Values estimated by a neural network for known or invented materials

- DyO₈RbSe₂ (P1, triclinic), calculated at 300 K: ML-r2SCAN meta-GGA lattice thermal conductivity without isotope scattering 1.10 W/m·K
- Rb₂Se₃V (C2/m, monoclinic), temperature: 300: ML-r2SCAN meta-GGA Tr(κL)/3 of the isotopically pure material at 300 K (BTE, r2SCAN functional) 0.52 W/m·K
- In2IBrO2 (P-1), at 300 K: ML-r2SCAN+rVV10 lattice thermal conductivity without isotope scattering 2.52 W/m·K
- AsCaCs₄O₁₂Sb₃Sr₃ (P3, trigonal): ML-r2SCAN meta-GGA Tr(κL)/3 of the isotopically pure material at 300 K (BTE, r2SCAN functional) 0.98 W/m·K
- Be₂CuGaSe₄ (I4̄, tetragonal), calculated at 300 K: ML-r2SCAN meta-GGA lattice thermal conductivity without isotope scattering 16.0 W/m·K
- O₂Rb₂Sn (P1̄, triclinic): ML-r2SCAN meta-GGA Tr(κL)/3 of the isotopically pure material at 300 K (BTE, r2SCAN functional) 0.94 W/m·K
- Br₈MgNa₆ (Fm3̄m, cubic): ML-r2SCAN meta-GGA Tr(κL)/3 of the isotopically pure material at 300 K (BTE, r2SCAN functional) 1.03 W/m·K
- ordered Mg₀.₅Cd₀.₅Se₀.₅Te₀.₅ (Pna2₁, orthorhombic), temperature: 300: ML-r2SCAN meta-GGA Tr(κL)/3 of the isotopically pure material at 300 K (BTE, r2SCAN functional) 4.2 W/m·K
- Be₂GeS₂Se₂Zn (C2, monoclinic): ML-r2SCAN meta-GGA Tr(κL)/3 of the isotopically pure material at 300 K (BTE, r2SCAN functional) 11.3 W/m·K
- ordered CsNa₀.₁₂₅Li₀.₈₇₅O (P2₁/c, monoclinic): ML-r2SCAN+rVV10 Tr(κL)/3 of the isotopically pure material at 300 K (BTE, r2SCAN functional) 0.74 W/m·K
- Cr₂O₅Sb (C2/c, monoclinic), calculated at 300 K: ML-r2SCAN+U lattice thermal conductivity without isotope scattering 12.8 W/m·K
- sodium dodecahydrododecaborate (Fm3̄, cubic), calculated at 300 K: ML-r2SCAN meta-GGA lattice thermal conductivity without isotope scattering 1.27 W/m·K
- BiGa2F9 (P321), at 300 K: ML-r2SCAN meta-GGA lattice thermal conductivity without isotope scattering 1.80 W/m·K
- CeO₆Th₂ (Immm, orthorhombic), calculated at 300 K: ML-r2SCAN meta-GGA lattice thermal conductivity without isotope scattering 9.4 W/m·K
- AuCaS₃Y (Cmcm, orthorhombic), calculated at 300 K: ML-r2SCAN meta-GGA lattice thermal conductivity without isotope scattering 1.11 W/m·K
- PdPtTeO6 (P-31c), at 300 K: ML-r2SCAN meta-GGA lattice thermal conductivity without isotope scattering 18.8 W/m·K
- ordered Hg₀.₂₅Zn₀.₇₅Se (Pmn2₁, orthorhombic), calculated at 300 K: ML-r2SCAN meta-GGA lattice thermal conductivity without isotope scattering 2.66 W/m·K
- GeTe₄V₂ (P1̄, triclinic), temperature: 300: ML-r2SCAN+rVV10 Tr(κL)/3 of the isotopically pure material at 300 K (BTE, r2SCAN functional) 5.7 W/m·K
- BY2TaO7 (Cmcm), at 300 K: ML-r2SCAN meta-GGA lattice thermal conductivity without isotope scattering 5.4 W/m·K
- Na2PdO3 (R3c), temperature: 300: ML-r2SCAN meta-GGA Tr(κL)/3 of the isotopically pure material at 300 K (BTE, r2SCAN functional) 9.3 W/m·K
- BeCdS₂ (Pna2₁, orthorhombic), calculated at 300 K: ML-r2SCAN+rVV10 lattice thermal conductivity without isotope scattering 8.1 W/m·K
- Be₃MgSe₄ (R3m, rhombohedral): ML-r2SCAN meta-GGA Tr(κL)/3 of the isotopically pure material at 300 K (BTE, r2SCAN functional) 27.1 W/m·K
- As₄Be₁₁P₆Sr₃Zn (P2₁, monoclinic), temperature: 300: ML-r2SCAN+rVV10 Tr(κL)/3 of the isotopically pure material at 300 K (BTE, r2SCAN functional) 5.7 W/m·K
- Ca₃O₁₂Pb₂Si₂Zn₃ (Fddd, orthorhombic): ML-r2SCAN meta-GGA Tr(κL)/3 of the isotopically pure material at 300 K (BTE, r2SCAN functional) 1.25 W/m·K
- Li₂Mg₂O₃ (R3̄m, rhombohedral): ML-r2SCAN meta-GGA Tr(κL)/3 of the isotopically pure material at 300 K (BTE, r2SCAN functional) 15.3 W/m·K
- RbAgF4 (I4/mcm), at 300 K: ML-r2SCAN meta-GGA lattice thermal conductivity without isotope scattering 0.92 W/m·K
- Bi₃NaS₅ (P1̄, triclinic): ML-r2SCAN+rVV10 Tr(κL)/3 of the isotopically pure material at 300 K (BTE, r2SCAN functional) 0.88 W/m·K
- B₂MoO₆ (P2₁, monoclinic): ML-r2SCAN meta-GGA Tr(κL)/3 of the isotopically pure material at 300 K (BTE, r2SCAN functional) 2.77 W/m·K
- CeAl4Ni16PtO26 (P21): ML-r2SCAN meta-GGA Tr(κL)/3 of the isotopically pure material at 300 K (BTE, r2SCAN functional) 11.4 W/m·K
- As₃Cs₃K₂Sn (P2₁/c, monoclinic), temperature: 300: ML-r2SCAN+rVV10 Tr(κL)/3 of the isotopically pure material at 300 K (BTE, r2SCAN functional) 0.35 W/m·K
- CsS₂Sc (P6₃/mmc, hexagonal): ML-r2SCAN+rVV10 Tr(κL)/3 of the isotopically pure material at 300 K (BTE, r2SCAN functional) 4.4 W/m·K
- ordered K₀.₅Rb₀.₅YbO₂ (C2, monoclinic), calculated at 300 K: ML-r2SCAN meta-GGA lattice thermal conductivity without isotope scattering 5.2 W/m·K